Values estimated by a neural network.

Fe (Im-3m, cubic), dilute P solute; ML-r2SCAN; heat of solution from its element: -0.61 eV
CdSbAt (P2₁/m, monoclinic), (10-2) face, from the bulk band edges; ML-r2SCAN; ionization energy: 4.93 eV
ZnIrSe₄ (Cmmm, orthorhombic); ML-r2SCAN+U; formation energy: -0.34 eV/atom
CsTmS₂ (R-3m, rhombohedral), Ba substituting for Tm (Ba_Tm), at the chemical potential limit most favorable to the defect; ML-r2SCAN+rVV10 with HSE06 band edges (remark: further charges may be stable); formation energy with Fermi level in mid gap: 0.73 eV
CdIn₄As₄S (R3m, rhombohedral), Li substituting for Cd (Li_Cd); ML-r2SCAN+rVV10 with HSE06 band edges (remark: further charges may be stable); transition level above valence band (0/-1): 0.03 eV
fcc Zn, dilute Sb solute; ML-r2SCAN; heat of solution from its element: 1.02 eV
monolayer α-In2Se3 (tetrahedral In down) on RhTe2; ML-r2SCAN+rVV10 with HSE06 band edges (remark: this method failed a lab check); electron barrier: 0.99 eV
Pm-3m PrCd(110) on F-43m CdTe(110); ML-r2SCAN+rVV10 (remark: this method failed a lab check); work of separation: 1.32 J/m²
Fe₀.₇₁Al₀.₁₃Mo₀.₁₁W₀.₀₅ glass; ML-r2SCAN (remark: a learned potential made the glass); density: 8.13 g/cm³
Cs₂Sr₃F₈ (Cmmm, orthorhombic); ML-r2SCAN; shear modulus: 16.2 GPa
CuHf₆N₄ (Cmcm, orthorhombic), neutral N monovacancy (V_N), N-rich conditions; ML-r2SCAN; formation energy: 3.64 eV
Hf2Mg3Zr3Nb4N12 (R-3m); ML-PBEsol; bulk modulus: 257 GPa
KTa₇V₂C₉ (P4/mmm, tetragonal); ML-r2SCAN; bulk modulus: 171 GPa
TcSb₃Pb₄WO₁₆ (C2/m, monoclinic); ML-r2SCAN+U; formation energy: -1.67 eV/atom
Cs₄Hg₃Cl₁₀ (I4/mmm, tetragonal), (111) face; ML-r2SCAN+rVV10; ionization energy: 6.09 eV
Cu2ZnSiS4 (Pmn21), neutral S vacancy, S-rich; ML-r2SCAN+rVV10; formation energy: 3.14 eV
ScCu contact to AlP(001); ML-r2SCAN with HSE06 band edges (remark: this method failed a lab check); electron barrier: 0.26 eV
junction between LaAl₀.₂₅In₀.₇₅O₃ and Ba₀.₅Pb₀.₅SnO₃ on KNbO₃(001); an ML model of a dielectric-dependent hybrid + spin-orbit coupling (remark: this method failed a lab check); hole barrier from the first layer into the second: 0.11 eV
crystalline Zr3MoC4 on amorphous SiO2; ML-r2SCAN (remark: a learned potential made the glass; this method failed a lab check); effective work function: 3.86 eV
Cs₂Ca₂SbP (P4mm, tetragonal); ML-r2SCAN+rVV10; formation energy: -1.01 eV/atom
Ra2SrSc2O6 (I4/mmm); ML-r2SCAN; hole mass: 1.58 m_e
Ca₆Hf₅TiO₁₈ (C2/m, monoclinic); ML-r2SCAN; formation energy: -3.60 eV/atom
Ta3Be on amorphous ZrO2; ML-r2SCAN (remark: a learned potential made the glass; this method failed a lab check); effective work function: 3.94 eV
Pnma MoO3(100) on Pmc21 AlInN2(100) [wurtzite (11-20)]; ML-r2SCAN+rVV10 with HSE06 band edges; valence offset (film less substrate): -2.20 eV
C7H10AgGe3O3 (P-1); ML-HSE06; predicted band gap: 3.87 eV
junction between La₀.₅Bi₀.₅Al₀.₅Sc₀.₅O₃ and PbSn₀.₅Ti₀.₅O₃ on KTaO₃(001); an ML model of a dielectric-dependent hybrid + spin-orbit coupling (remark: this method failed a lab check); electron barrier from the first layer into the second: -0.48 eV
RbOsOBr4 (C2/m), neutral Rb vacancy, Rb-rich; ML-r2SCAN+rVV10; formation energy: 4.95 eV
stack with a mixed oxide of barium (75%) and lead (25%) between amorphous SiO₂ and amorphous HfO₂; ML-r2SCAN (remark: a learned potential made the glass; this method failed a lab check; the HfO2 is largely crystalline); threshold shift: -1.317 V
Ca₂MgAs₂ (Cmc2₁, orthorhombic), Li substituting for Mg (Li_Mg); ML-r2SCAN+rVV10 with HSE06 band edges (remark: further charges may be stable); transition level above valence band (+1/0): 0.01 eV
Sc-terminated ScB₂(0001) with a Ba(110) overlayer; ML-r2SCAN+rVV10 (remark: this method failed a lab check); work of separation: 1.33 J/m²
CaAs₂F₆ (P-1, triclinic), (011) face, from the bulk band edges; ML-HSE06; ionization energy: 7.22 eV
La13Ga26Co9 (P-1), Ga and Co on each other's sites, charge: 0; ML-r2SCAN; energy to exchange two nearby atoms: 0.40 eV